Estimated by a model fitted to DFT

The Al_Hf-Ca_Hf pair in Hf0.5Zr0.5O2 in hafnia's polar orthorhombic form, with Hf and Zr in alternate (001) planes was studied in ML-predicted HSE06 (remark: shallow levels aren't counted), where its transition level above valence band (-1/-3) equals 1.75 eV.

Sn substituting for Ti directly beside Mg substituting for Ti in anatase TiO2 (space group I41/amd) was studied in ML-estimated HSE06 (remark: shallow levels aren't counted), where its transition level above valence band (+1/0) equals 0.81 eV.

The K_Si-V_O complex in orthorhombic Si2N2O was studied in surrogate HSE06 (remark: shallow levels aren't counted), where its (0/-1) level measured from the valence band maximum equals 1.99 eV.

A N_i interstitial beside K replacing a Hf atom in zircon-type HfSiO4 was studied in ML-predicted HSE06 (remark: shallow levels aren't counted), where its transition level for -3/-4 relative to the VBM equals 4.67 eV.

Within surrogate hybrid DFT (HSE06), vanadium at an interstitial site adjacent to N-site F in wurtzite GaN (space group No. 186) (remark: shallow levels aren't counted) is found to have a (4+/3+) thermodynamic transition level above the valence band edge of 1.23 eV.

Substitutional Ta on the Zr site and an interstitial K atom on neighbouring sites in monoclinic ZrO2 was studied in estimated HSE06 (remark: shallow levels aren't counted), where its location of ε(+1/0) above the valence band edge equals 4.97 eV.

A P_O substitution paired with a Li atom at an interstitial site in wurtzite ZnO was studied in ML-HSE06 (remark: shallow levels aren't counted), where its position of the +1/0 level above the VBM equals 0.98 eV.

Within ML-HSE06, the Ba_Si-Hf_Si pair in β-Si3N4 (remark: shallow levels aren't counted) is found to have a +2/+1 charge-state transition energy above the VBM of 0.09 eV.

Within surrogate HSE06, Ni at a site normally held by Al with an extra O atom between lattice sites as its nearest neighbour in α-Al2O3 (remark: shallow levels aren't counted) is found to have a transition level for -4/-5 relative to the VBM of 7.96 eV.

Interstitial nickel beside a Ca_C substitution in 4H-SiC was studied in ML-predicted HSE06 (remark: shallow levels aren't counted), where its transition level above valence band (-1/-2) equals 2.56 eV.

F replacing an As atom paired with O at an As site in zinc-blende AlAs was studied in ML-predicted HSE06 (remark: shallow levels aren't counted), where its position of the +1/0 level above the VBM equals 1.42 eV.

Within surrogate HSE06, the nearest-neighbour pair of the F_O substitutional defect and the Si_O substitutional defect in monoclinic HfO2 (remark: shallow levels aren't counted) is found to have a transition level above valence band (+7/+5) of 1.79 eV.

Within surrogate HSE06, a N_O substitution next to Y replacing a Si atom in α-quartz SiO2 (remark: shallow levels aren't counted) is found to have a ε(+3/+2) − E_V of 0.46 eV.

Within surrogate HSE06, a nearest-neighbor pair of a vacant nitrogen site and zirconium replacing a boron atom in BN (space group F-43m) (remark: shallow levels aren't counted) is found to have a transition level above valence band (-1/-2) of 5.23 eV.

Within ML-estimated HSE06, the La_Ge substitutional defect directly beside La on the Ge sublattice in rutile GeO2 (remark: shallow levels aren't counted) is found to have a 0/-1 thermodynamic level (from VBM) of 1.09 eV.

A vacant N site and C at an interstitial site on neighbouring sites in wurtzite AlN was studied in surrogate HSE06 (remark: shallow levels aren't counted), where its ε(0/-1) above the valence band maximum equals 3.31 eV.